{"formula": "non-crystalline SiSeS (atomic ratio Si:Se:S = 24:54:22)", "xc": "an ML model of a learned potential", "density [g/cc]": 2.85}
{"formula": "non-crystalline Ti20.6Ge10.8Y2.4O66.3", "xc": "an ML model of a learned potential", "density [g/cc]": 4.12}
{"formula": "amorphous Ge56Al44 oxide", "xc": "an ML model of a learned potential", "density [g/cc]": 3.28}
{"formula": "non-crystalline GeSiSe (atomic ratio Ge:Si:Se = 39:22:39)", "xc": "an ML model of a learned potential", "density [g/cc]": 4.10}
{"formula": "non-crystalline Si23.3Sc12O64.7", "xc": "an ML model of a learned potential", "density [g/cc]": 2.63}
{"formula": "non-crystalline SiCTeSe (atomic ratio Si:C:Te:Se = 9:49:10:32)", "xc": "an ML model of a learned potential", "density [g/cc]": 3.85}
{"formula": "non-crystalline Si–Sr–O–N (29.3 at.% Si, 11.4 at.% Sr, 38 at.% O and 21.4 at.% N)", "xc": "an ML model of a learned potential", "density [g/cc]": 3.23}
{"formula": "non-crystalline GaGeTeSe (atomic ratio Ga:Ge:Te:Se = 13:31:48:8)", "xc": "an ML model of a learned potential", "density [g/cc]": 5.22}
{"formula": "non-crystalline Mg–Si–Ta–Al–O–N (16.1 at.% Mg, 11.3 at.% Si, 8.5 at.% Ta, 4.4 at.% Al, 45.9 at.% O and 13.7 at.% N)", "xc": "an ML model of a learned potential", "density [g/cc]": 4.35}
{"formula": "non-crystalline Al12.1Sc9.2Ta8.2Si6O64.5", "xc": "an ML model of a learned potential", "density [g/cc]": 4.39}
{"formula": "amorphous As16Si12Te72", "xc": "an ML model of a learned potential", "density [g/cc]": 5.13}
{"formula": "non-crystalline Si27.91Ta3.94Y0.99O67.16", "xc": "an ML model of a learned potential", "density [g/cc]": 2.85}